# Output of a DFT surrogate for known or invented materials

We ran ML-r2SCAN with hybrid band edges on amorphous Zr0.6Sc0.4O1.8 on Ge (remark: a learned potential made the glass; this method failed a lab check) and found that its conduction-band offset ΔE_c (barrier for electrons) is 2.33 eV.
When Zr6C2Bi3 (Ibam) is calculated with ML-r2SCAN+rVV10, the plasma frequency ω_p is 2.42 eV.